Estimates, from a fitted model

For each compound: ML-estimated energy gap [electron-volts]; ML-estimated heat conductivity [W/(m K)]; ML-estimated highest phonon frequency [THz]
Ce₂CrW₃O₁₂ | 1.58 2.58 25.5
Ca0.85Fe0.15HI | 2.72 1.35 31.1
KCuBr₃ | 1.83 0.72 6.76
DyBSb₂O₈ | 3.51 4.73 33.6
Co₀.₆₆Ni₀.₃₄TiO₃ | 2.22 3.22 21.9
Sr5LiMg2H15 | 3.78 3.62 41.5
Cs2SnI0.2Cl5.8 | 4.13 0.69 9.47
PI₂.₉₅Cl₀.₀₅ | 2.54 0.77 10.4